According to an ML model of the study of adsorption in HSE06+D4 (starting from r²SCAN's structures), the (10-14) face of Y3ThN4 (R-3m, #166) has an adsorption energy of H by HSE06+D4 of -0.51 eV. According to an ML model of the study of adsorption in HSE06 (starting from r²SCAN+rVV10's structures), the (001) face of AgZn2InTe4 (I-42m, #121) has an adsorption energy of S by HSE06 of 0.73 eV. According to an ML model of the study of adsorption in HSE06 (starting from r²SCAN's structures), the (111) face of NbV5Fe6 (Cmmm, #65) has an adsorption energy of NH3 by HSE06 of -1.13 eV. At the ML-RPBE level, the (110) face of Cu2WAl (Fm-3m, #225) shows an adsorption energy of CO by RPBE of -1.94 eV. At the ML-r2SCAN meta-GGA level, the (0001) face of SmZr12B6O6N6 (P-62m, #189) shows an adsorption energy of F by r2SCAN of -2.08 eV. At the ML-r2SCAN meta-GGA level, the (01-12) face of CaNi3 (Pm-3m, #221) shows an adsorption energy of H by r2SCAN of -0.86 eV. At the ML model of the study of adsorption in HSE06+D4 (starting from r²SCAN's structures) level, the (110) face of Sc4IrAl12 (Im-3m, #229) shows an adsorption energy of H by HSE06+D4 of -0.83 eV. According to an ML model of the study of adsorption in HSE06+D4 (starting from r²SCAN's structures), the (111) face of Li2NiGa (F-43m, #216) has an adsorption energy of H by HSE06+D4 of -0.70 eV. At the ML model of the study of adsorption in HSE06 (starting from r²SCAN's structures) level, the (110) face of CScN2 (P4/mmm, #123) shows an adsorption energy of H by HSE06 of 0.15 eV. At the ML model of the study of adsorption in HSE06+D4 (starting from r²SCAN+rVV10's structures) level, the (110) face of Ti2Ge (I4/mcm, #140) shows an adsorption energy of O by HSE06+D4 of -2.98 eV. At the ML-RPBE level, the (11-23) face of BiHf5P4 (R-3m, #166) shows an adsorption energy of H by RPBE of -0.54 eV. At the ML model of the study of adsorption in HSE06+D4 (starting from r²SCAN's structures) level, the (2-1-12) face of Ta2Ti4Al6Ga3 (P-31m, #162) shows an adsorption energy of O by HSE06+D4 of -2.64 eV. According to ML-RPBE, the (0001) face of Re3Ni (P6_3/mmc, #194) has an adsorption energy of N by RPBE of -1.15 eV. According to an ML model of the study of adsorption in HSE06 (starting from r²SCAN's structures), the (100) face of Nb3SiC (Pm-3m, #221) has an adsorption energy of CO by HSE06 of -2.53 eV. According to ML-r2SCAN meta-GGA, the (100) face of TaPt (P4/mmm, #123) has an adsorption energy of H by r2SCAN of -0.82 eV. At the ML model of the study of adsorption in HSE06 (starting from r²SCAN's structures) level, the (100) face of GdLuScH3O3 (Imm2, #44) shows an adsorption energy of NH3 by HSE06 of -1.03 eV.